Machine-learning estimates, not calculations

With ML-estimated r2SCAN+rVV10, we obtain for F-43m TbNiSb(110) on F-43m TaRuSb(110) a W_sep of 3.4 J m-2.